Machine-learning estimates for real and hypothetical materials

At the ML-hybrid DFT (HSE06) level, monoclinic Cs2ZrMoO6(001) (C2/c) (from the bulk band edges) shows an ionization energy of 6.52 eV.

According to ML-DFT (r2SCAN), trigonal Ti4Ta2Ge3C4 (P-31m) has an estimated E_gap of 0.00 eV.

According to ML-r2SCAN+rVV10, P-3m1 La2O2Se(01-11) on P2/c ZnWO4(010) (remark: this method failed a lab check) has a separation work of 0.82 J/m².

According to ML-DFT (r2SCAN), amorphous (HfO2)0.815(SiO2)0.127(La2O3)0.058 (remark: a learned potential made the glass) has a low-frequency dielectric constant of 17.6.

At the ML-r2SCAN+rVV10 level, Ag2SnBaSe4 (Pmn21) shows a mh of 0.64 m_0.

According to ML-r2SCAN on a learned potential's paths, Na diffusion via vacancies in orthorhombic NaWSbO6 (Imma) (ion charge: 1, path: the easiest) has a migration energy of 1.35 eV.

At the ML-r2SCAN with HSE06 band edges level, V_Cu in monoclinic Cu2ZrSeS2 (C2/m) (remark: further charges may be stable) shows an acceptor level (0/-) above Ev of 0.00 eV.

At the ML-r2SCAN with HSE06's shift level, amorphous Si0.94B0.06O1.111N0.572 (remark: a learned potential made the glass; this method failed a lab check) shows an estimated Tauc optical gap of 5.37 eV.